Surrogate-model predictions for possibly hypothetical materials:

[ML-r2SCAN with hybrid band edges] a-Hf0.8Ge0.2O2/4H-SiC gate stack (remark: a learned potential made the glass; this method failed a lab check): conduction band offset (insulator relative to the semiconductor) = 0.89 eV
[ML-r2SCAN with hybrid band edges] a-Hf0.6La0.4O1.54N0.17/silicon gate stack (remark: a learned potential made the glass; this method failed a lab check): conduction band offset (insulator relative to the semiconductor) = 1.59 eV
[ML-r2SCAN with hybrid band edges] a-Ge0.9Ga0.1O1.95/SiGe gate stack (remark: a learned potential made the glass; this method failed a lab check): conduction band offset (insulator relative to the semiconductor) = 0.77 eV
[ML-r2SCAN with hybrid band edges] amorphous TbN on AlGaAs2 (remark: a learned potential made the glass; this method failed a lab check; 4f levels left out): conduction band offset (insulator relative to the semiconductor) = -0.04 eV
[ML-r2SCAN with hybrid band edges] a-Ge0.6Nd0.4O1.8/4H-SiC gate stack (remark: a learned potential made the glass; this method failed a lab check; 4f levels left out): conduction band offset (insulator relative to the semiconductor) = 0.28 eV
[ML-r2SCAN with hybrid band edges] a-Al0.5Er0.5O1.09N0.27/4H-SiC gate stack (remark: a learned potential made the glass; this method failed a lab check; 4f levels left out): conduction band offset (insulator relative to the semiconductor) = 0.42 eV
[ML-r2SCAN with hybrid band edges] a-SiO0.8N0.8/SiGe gate stack (remark: a learned potential made the glass; this method failed a lab check): conduction band offset (insulator relative to the semiconductor) = 2.80 eV
[ML-r2SCAN with hybrid band edges] a-Si0.7La0.3O1.13N0.48/gallium nitride gate stack (remark: a learned potential made the glass; this method failed a lab check): conduction band offset (insulator relative to the semiconductor) = 2.59 eV
[ML-r2SCAN with hybrid band edges] a-Sr0.9In0.1O1.05/indium antimonide gate stack (remark: a learned potential made the glass; this method failed a lab check): conduction band offset (insulator relative to the semiconductor) = 2.08 eV
[ML-r2SCAN with hybrid band edges] a-Sc0.7Si0.3O1.65/SiGe3 gate stack (remark: a learned potential made the glass; this method failed a lab check): conduction band offset (insulator relative to the semiconductor) = 2.80 eV
[ML-r2SCAN with hybrid band edges] a-Ti0.8Y0.2O1.9/gallium arsenide gate stack (remark: a learned potential made the glass; this method failed a lab check): conduction band offset (insulator relative to the semiconductor) = 0.78 eV
[ML-r2SCAN with hybrid band edges] a-Al0.9Ba0.1O0.88N0.38/gallium nitride gate stack (remark: a learned potential made the glass; this method failed a lab check): conduction band offset (insulator relative to the semiconductor) = 1.97 eV
[ML-r2SCAN with hybrid band edges] a-Al0.5Ta0.5Po1.45N0.36/indium phosphide gate stack (remark: a learned potential made the glass; this method failed a lab check): conduction band offset (insulator relative to the semiconductor) = 1.31 eV
[ML-r2SCAN with hybrid band edges] amorphous Ga0.8Ca0.2O1.4 on monolayer WSe2 (remark: a learned potential made the glass; this method failed a lab check): conduction band offset (insulator relative to the semiconductor) = 0.21 eV
[ML-r2SCAN with hybrid band edges] amorphous Si1O0.44N1.04 on 4H-SiC (remark: a learned potential made the glass; this method failed a lab check): conduction band offset (insulator relative to the semiconductor) = 1.95 eV
[ML-r2SCAN with hybrid band edges] amorphous Ba0.6Ti0.4O1.4 on GaN (remark: a learned potential made the glass; this method failed a lab check): conduction band offset (insulator relative to the semiconductor) = 1.81 eV